| Formula | Symmetry | System | Theory | Ionization potential (IP) [eV] |
|---|---|---|---|---|
| NaS$_3$SiSr$_3$ | P-1 | (111)-oriented surface | ML-r²SCAN+D4 | 3.2 |